Machine-learning estimates, not calculations

monoclinic HfO2 in P21/c, complex of a C interstitial and a Na_i interstitial / ML-estimated HSE06 (remark: shallow levels aren't counted) / distance of the -1/-2 level below the conduction band 0.7 eV
4H-SiC, Cu atom at an interstitial site beside Pd in place of one Si atom / ML-predicted HSE06 / neutral complex dissociation energy 2.72 eV